Estimates for ideal, clean interfaces

ML-estimated r2SCAN+rVV10 predicts that cubic aluminum phosphide (110) with a cubic zinc aluminate (110) overlayer has a work of separation of 1.8 J/m².

ML-estimated r2SCAN+rVV10 predicts that hexagonal cadmium selenide (11-20) with a tetragonal Hf3Te2(001) overlayer (remark: this method failed a lab check: work of separation) has a work of separation of 0.29 J/m².

ML-estimated r2SCAN+rVV10 predicts that the yttrium(0001)–Si-terminated FeSi-type cobalt monosilicide (111) interface (remark: this method has passed no lab check, and failed one on pairs that react) has a work of separation of 3.81 J/m².

ML-estimated r2SCAN+rVV10 predicts that monoclinic arsenic trisulfide (010) with an orthorhombic chromium monoboride (010) overlayer (remark: this method failed a lab check: work of separation) has a work of separation of 2.71 J/m².

ML-estimated r2SCAN+rVV10 predicts that orthorhombic SRO(010) with a hexagonal manganese antimonide (10-10) overlayer has a work of separation of 2.2 J/m².

ML-estimated r2SCAN+rVV10 gives R-3 ZnTiO3(10-14) on Cmcm NaAlF4(010) a work of separation of 0.55 J/m².

ML-estimated r2SCAN+rVV10 predicts that kesterite CZTS(001) with a fcc palladium(100) overlayer (remark: this method failed a lab check: work of separation) has a work of separation of 1.89 J/m².

ML-estimated r2SCAN+rVV10 gives cubic cesium lead chloride (110) with a fcc silver(100) overlayer (remark: this method failed a lab check: work of separation) a work of separation of 0.43 J/m².